Estimated by a model fitted to DFT

orthorhombic PtGe2(101) on an orthorhombic Sc2Se3(001) substrate | estimated r2SCAN+rVV10 (remark: this method failed a lab check: work of separation) | work of interfacial separation: 0.9 J m⁻²
I41/amd WB(001) on P-6m2 MoP(10-11) | estimated r2SCAN+rVV10 | work of interfacial separation: 3.9 J m⁻²
cubic HoS(100) on a cubic LaPb3(110) substrate | estimated r2SCAN+rVV10 | work of interfacial separation: 1 J m⁻²
Pb(111)–WSi2(110) interface | estimated r2SCAN+rVV10 (remark: this method has passed no lab check, and failed one on pairs that react) | work of separation (WoS): 1.5 J m⁻²
hexagonal CdS(0001)A on a hexagonal BN(0001) substrate | estimated r2SCAN+rVV10 | work of interfacial separation: 0.3 J m⁻²
hexagonal PbI2(0001) [4H polytype] on a tetragonal LaCuOSe(100) substrate | estimated r2SCAN+rVV10 | work of interfacial separation: 0.3 J m⁻²
Co(0001)–MoSi2(110) interface | estimated r2SCAN+rVV10 (remark: this method has passed no lab check, and failed one on pairs that react) | work of separation (WoS): 4.1 J m⁻²
C2/m Pt3Si(110) on P21/c MoO2(10-1) | estimated r2SCAN+rVV10 | work of interfacial separation: 1.8 J m⁻²
tetragonal HfSiO4(110) on a rhombohedral RbHoS2(10-14) substrate | estimated r2SCAN+rVV10 | work of interfacial separation: 0.5 J m⁻²
tetragonal RbAgO(110) on an orthorhombic BeSiN2(100) substrate | estimated r2SCAN+rVV10 | work of interfacial separation: 1.4 J m⁻²
Au(111) on Ti-ended Ti2AlC(0001) (211 MAX structure) | estimated r2SCAN+rVV10 (remark: this method has passed no lab check, and failed one on pairs that react) | work of separation (WoS): 4.3 J m⁻²
Fd-3m Fe3O4(100) on Fm-3m Co2FeAl(110) | estimated r2SCAN+rVV10 | work of interfacial separation: 2.4 J m⁻²
hexagonal WN(0001) on a hexagonal Ti5Si3(10-10) substrate | estimated r2SCAN+rVV10 | work of interfacial separation: 5.8 J m⁻²
TiSi2(001) (Fddd) on a tetragonal BaTe3(101) substrate | estimated r2SCAN+rVV10 (remark: this method failed a lab check: work of separation) | work of interfacial separation: 1.3 J m⁻²
cubic NbC(100) on a cubic InP(110) substrate | estimated r2SCAN+rVV10 (remark: this method failed a lab check: work of separation) | work of interfacial separation: 0.8 J m⁻²
C2/c Al2Ge2O7(100) on P-3m1 CaCd2Sb2(0001) | estimated r2SCAN+rVV10 | work of interfacial separation: 0.6 J m⁻²